| Formula | Method | Remark | Result |
|---|---|---|---|
| interface of BaxCa1−xHfO3 (x = 0.5) with KxAg1−xNbO3 (x = 0.5), pseudomorphic on KNb0.75Sb0.25O3(001) | an ML model of a dielectric-dependent hybrid + spin-orbit coupling | this method failed a lab check | conduction band offset Ec(K0.5Ag0.5NbO3) − Ec(Ba0.5Ca0.5HfO3) -2.6 eV |
| interface of SrxCa1−xHfO3 (x = 0.5) with KNbO3, pseudomorphic on KNbO3(001) | an ML model of a dielectric-dependent hybrid + spin-orbit coupling | this method failed a lab check | conduction band offset Ec(KNbO3) − Ec(Sr0.5Ca0.5HfO3) -3.1 eV |
| interface of PbSnO3 with BiAlO3, pseudomorphic on YScO3(001) | an ML model of a dielectric-dependent hybrid + spin-orbit coupling | this method failed a lab check | conduction band offset Ec(BiAlO3) − Ec(PbSnO3) -0.3 eV |
| interface of β-Al0.5In0.25Ga1.25O3 with β-(AlxGa1−x)2O3 (x = 0.75), pseudomorphic on β-Al0.75In0.25GaO3(010) | an ML model of a dielectric-dependent hybrid + spin-orbit coupling | this method failed a lab check | conduction band offset Ec(β-Al1.5Ga0.5O3) − Ec(β-Al0.5In0.25Ga1.25O3) 1.2 eV |
| interface of NaNbO3 with PbTiO3, pseudomorphic on Sr0.5Ca0.5HfO3(001) | an ML model of a dielectric-dependent hybrid + spin-orbit coupling | this method failed a lab check | conduction band offset Ec(PbTiO3) − Ec(NaNbO3) 0.2 eV |
| interface of BaTiO3 with PbSnO3, pseudomorphic on SrSnO3(001) | an ML model of a dielectric-dependent hybrid + spin-orbit coupling | this method failed a lab check | conduction band offset Ec(PbSnO3) − Ec(BaTiO3) 0.2 eV |
| interface of SrHfxGe1−xO3 (x = 0.5) with BaxSr1−xTiO3 (x = 0.5), pseudomorphic on SrTi0.75Ge0.25O3(001) | an ML model of a dielectric-dependent hybrid + spin-orbit coupling | this method failed a lab check | conduction band offset Ec(Ba0.5Sr0.5TiO3) − Ec(SrHf0.5Ge0.5O3) -3.0 eV |
| interface of BaHfxGe1−xO3 (x = 0.25) with YGaxLu1−xO3 (x = 0.25), pseudomorphic on YGa0.25Lu0.75O3(001) | an ML model of a dielectric-dependent hybrid + spin-orbit coupling | this method failed a lab check | conduction band offset Ec(YGa0.25Lu0.75O3) − Ec(BaHf0.25Ge0.75O3) 2.9 eV |
| interface of CaSnO3 with NaTaO3, pseudomorphic on La0.5Y0.5ScO3(001) | an ML model of a dielectric-dependent hybrid + spin-orbit coupling | this method failed a lab check | conduction band offset Ec(NaTaO3) − Ec(CaSnO3) -0.1 eV |
| PbSnO3/LaScO3 on KNbO3(001) | an ML model of a dielectric-dependent hybrid + spin-orbit coupling | this method failed a lab check | conduction band offset Ec(LaScO3) − Ec(PbSnO3) 2.6 eV |
| interface of BaSnxTi1−xO3 (x = 0.5) with BaxCa1−xSnO3 (x = 0.5), pseudomorphic on Ba0.5Pb0.5TiO3(001) | an ML model of a dielectric-dependent hybrid + spin-orbit coupling | this method failed a lab check | conduction band offset Ec(Ba0.5Ca0.5SnO3) − Ec(BaSn0.5Ti0.5O3) -1.2 eV |
| interface of KTaxNb1−xO3 (x = 0.75) with SrHfO3, pseudomorphic on KTa0.75Nb0.25O3(001) | an ML model of a dielectric-dependent hybrid + spin-orbit coupling | this method failed a lab check | conduction band offset Ec(SrHfO3) − Ec(KTa0.75Nb0.25O3) 2.6 eV |
| interface of NaTaxSb1−xO3 (x = 0.25) with NaSbO3, pseudomorphic on BiLuO3(001) | an ML model of a dielectric-dependent hybrid + spin-orbit coupling | this method failed a lab check | conduction band offset Ec(NaSbO3) − Ec(NaTa0.25Sb0.75O3) -0.9 eV |
| interface of PbZrxHf1−xO3 (x = 0.5) with BaSnO3, pseudomorphic on PbZr0.25Sn0.75O3(001) | an ML model of a dielectric-dependent hybrid + spin-orbit coupling | this method failed a lab check | conduction band offset Ec(BaSnO3) − Ec(PbZr0.5Hf0.5O3) -1.7 eV |
| interface of KTaxNb1−xO3 (x = 0.25) with KNbO3, pseudomorphic on K0.5Ag0.5TaO3(001) | an ML model of a dielectric-dependent hybrid + spin-orbit coupling | this method failed a lab check | conduction band offset Ec(KNbO3) − Ec(KTa0.25Nb0.75O3) -0.1 eV |
| interface of BaZrO3 with K0.5Na0.5Ta0.5Sb0.5O3, pseudomorphic on Ba0.5Sr0.5TiO3(001) | an ML model of a dielectric-dependent hybrid + spin-orbit coupling | this method failed a lab check | conduction band offset Ec(K0.5Na0.5Ta0.5Sb0.5O3) − Ec(BaZrO3) -0.3 eV |